Machine-learning estimates, not calculations

compound	method	remark	work of separation [J/m²]
fluorite-type PtIn2(111)/chalcopyrite MgGeP2(110) interface	estimated r2SCAN+rVV10	this method failed a lab check: work of separation	1.1
cubic LaPb3(111)/cubic Nb3Ge(111) interface	estimated r2SCAN+rVV10	-	2.3
P6/mmm BaAg5(10-10) on Fm-3m PbS(100)	estimated r2SCAN+rVV10	this method failed a lab check: work of separation	1.2
tetragonal V8N(110)/tetragonal CoPt(100) interface	estimated r2SCAN+rVV10	-	5.2
Li(110) deposited on AlF3(10−10) (rhombohedral trifluoride type)	estimated r2SCAN+rVV10	this method failed a lab check: a work of adhesion's change between two substrates	1.5
hexagonal Hf(0001)/orthorhombic LaRh(111) interface	estimated r2SCAN+rVV10	-	3.2
Cmcm HfGe2(021) on Fm-3m NiSi2(110)	estimated r2SCAN+rVV10	-	1.6
rhombohedral NaNO3(11-20)/rhombohedral MoS2(0001) interface	estimated r2SCAN+rVV10	-	0.2
hexagonal WC(11-20)/cubic C(100) interface	estimated r2SCAN+rVV10	this method failed a lab check: work of separation	5.2
Ccce AuSn4(010) on Fm-3m CaTe(100)	estimated r2SCAN+rVV10	this method failed a lab check: work of separation	0.6
P6/mmm AlB2(0001) on Cmcm YSi(010)	estimated r2SCAN+rVV10	-	2.6
R-3c InBO3(10-11) on I41/a BaMoO4(101)	estimated r2SCAN+rVV10	-	0.7
hexagonal Nb4AlC3(0001)/orthorhombic HfGeTe4(010) interface	estimated r2SCAN+rVV10	this method failed a lab check: work of separation	2.1
Re(0001) deposited on In2O3(11−20) (corundum structure)	estimated r2SCAN+rVV10	this method failed a lab check: a work of adhesion's change between two substrates	2.5
TaN(10-10) [P-62m]/rhombohedral Ni3Se2(11-20) interface	estimated r2SCAN+rVV10	-	3.9
D03 Fe3Al(100)/orthorhombic NiGe(001) interface	estimated r2SCAN+rVV10	-	3.6
F-43m AlAs(100) on P4/nmm PbClF(001)	estimated r2SCAN+rVV10	-	0.7
orthorhombic YGe(010)/tetragonal La2O2Te(102) interface	estimated r2SCAN+rVV10	this method failed a lab check: work of separation	1.1
β-MoTe2(001)/B2 YAg(110) interface	estimated r2SCAN+rVV10	-	1.5
Zr(0001) deposited on LaInO3(001) (orthorhombic perovskite type)	estimated r2SCAN+rVV10	this method failed a lab check: a work of adhesion's change between two substrates	3.9
Fm-3m Rh(110) on P63mc ZnO(11-20)	estimated r2SCAN+rVV10	this method failed a lab check: work of separation	1.9
tetragonal CdAs2(100)/perovskite LaLuO3(001) interface	estimated r2SCAN+rVV10	-	0.7
Immm V3B4(001) on P63/mmc Ru(0001)	estimated r2SCAN+rVV10	-	5.2
hexagonal AuSn(10-10)/tetragonal AgAlSe2(110) interface	estimated r2SCAN+rVV10	this method failed a lab check: work of separation	0.9
NiAl(110) deposited on Ti2N(101) (anti-rutile type)	estimated r2SCAN+rVV10	this method has passed no lab check, and failed one on pairs that react	2.8
Pm-3m ScPd3(100) on Fm-3m ScSe(100)	estimated r2SCAN+rVV10	-	2.4
Pm-3m Ni3Si(110) on Pnnm Pd2B(110)	estimated r2SCAN+rVV10	-	3.9
Al(001) deposited on B-terminated ScB2(0001) (aluminium diboride type)	estimated r2SCAN+rVV10	this method has passed no lab check, and failed one on pairs that react	3.9
tetragonal Y2BiO2(001)/fcc Pt(111) interface	estimated r2SCAN+rVV10	-	3.9
cubic ThN(100)/rhombohedral Ba2NF(10-14) interface	estimated r2SCAN+rVV10	this method failed a lab check: work of separation	1
tetragonal Nb5Ge3(110)/ZrSi2-type HfGe2(010) interface	estimated r2SCAN+rVV10	-	3.4
SiC(100) [F-43m]/tetragonal Rb2CaH4(001) interface	estimated r2SCAN+rVV10	-	2.2